Machine-learning estimates, not calculations

crystal  space group  case  method  remark  result
m-HfO2  -  Ba substituting for Hf and the La-on-Hf substitution on neighbouring sites  ML-estimated HSE06  shallow levels aren't counted  transition level for -1/-3 relative to the VBM 1.86 eV
SiC  P63mc  Hf migration by the interstitial mechanism, 4H, charge +2  surrogate r2SCAN  -  migration barrier 2.38 eV